Estimates, from a fitted model

Columns: ML-estimated Young's modulus [gigapascals]; ML-estimated polycrystalline bulk modulus [GPa]; ML-estimated total thermal conductivity [W/(m K)]; ML-estimated ΔH_f [eV per atom]
N₃SiTi₄ = 360 224 21.6 -1.57
Ni₀.₉₄Pd₀.₀₆ = 210 186 145 -0.02
Fe₃.₂Mo₀.₈N₀.₈₆ = 250 223 6.8 -0.12
MgB9C = 420 203 24.3 -0.24
Ce0.5La0.5CrGe3 = 130 85 2.06 -0.53
Al2Ge2S7 = 43 25.9 2.46 -0.82
Ta1.9Nb0.1B = 430 263 44.5 -0.57
CCr₂In = 200 165 10.9 -0.08